{"compound": "CdAgLiI4", "space_group": "I-4", "method": "ML-r2SCAN+rVV10", "remark": "without LO-TO splitting", "highest phonon wavenumber at q = 0 (without LO–TO splitting) [cm-1]": 276}
{"compound": "interface of Zn0.0625Mg0.9375S0.4375Te0.5625 with AlSb, strained to GaSb (110)", "method": "ML-HSE06+SOC", "remark": "this method failed a lab check", "valence band step from the second layer to the first layer [eV]": -1.5}
{"compound": "monolayer α-In2Se3 (tetrahedral In down) on a Co(10-10) electrode", "method": "ML-r2SCAN+rVV10", "work of separation without relaxation [J/m^2]": 3.0}
{"compound": "VTaSr6C10", "space_group": "P3m1", "method": "ML-r²SCAN", "bulk resistivity at room temperature [micro-ohm cm]": 78}
{"compound": "Ti3Nb3Fe8Si4", "space_group": "I4", "method": "ML-r²SCAN", "free-carrier plasma frequency [eV]": 1.8}
{"compound": "interface of Cd0.875Mg0.125S0.9375Te0.0625 with Zn0.125Mg0.875S0.25Se0.75, strained to AlAs0.5625P0.4375 (110)", "method": "ML-HSE06+SOC", "remark": "this method failed a lab check", "valence band step from the second layer to the first layer [eV]": 0.5}
{"compound": "Al34.4Ge4.7O60.9 glass", "method": "ML-r2SCAN+rVV10", "remark": "a learned potential made the glass", "ρ [g cm⁻³]": 3.5}
{"compound": "AgTc on top of a-Al2O3, with 7 O/nm² at the interface", "method": "ML-r²SCAN", "remark": "a learned potential made the glass; this method failed a lab check", "EWF [eV]": 5.5}
{"compound": "Au6Zn7Mg3Y", "space_group": "Pmm2", "method": "ML-r²SCAN", "average linear thermal expansion coefficient at room temperature [10⁻⁶/K]": 17}
{"compound": "interface of GaSb with In0.1875Al0.8125As0.5Sb0.5, strained to InAs (001)", "method": "ML-HSE06+SOC", "remark": "this method failed a lab check", "valence band step from the second layer to the first layer [eV]": 0.6}
{"compound": "Zr2Si/N-terminated diamond(001) stack", "method": "ML-r²SCAN", "interfacial energy [J/m^2]": 1.9}
{"compound": "interface of In0.75Ga0.25As with GaAs0.0625Sb0.9375, strained to InP (110)", "method": "ML-HSE06+SOC", "remark": "this method failed a lab check", "conduction band step from the first layer to the second layer [eV]": 0.8}
{"compound": "Al26.7Mg20.1O39.4N13.8 glass", "method": "ML-HSE06", "remark": "a learned potential made the glass", "predicted band gap (tail states included) [eV]": 3.6}
{"compound": "AuMg2GdO4", "space_group": "P-3m1", "method": "ML-HSEsol", "formation energy per atom [eV per atom]": -2.5}
{"compound": "Al23.8B10.1Si5.1O61 glass", "method": "ML-r2SCAN+rVV10", "remark": "a learned potential made the glass", "ρ [g cm⁻³]": 2.7}
{"compound": "VMn6Zr6Te3Cl17(010) slab", "space_group": "P-1", "method": "ML-r2SCAN+rVV10", "γ_surf [J/m^2]": 0.2}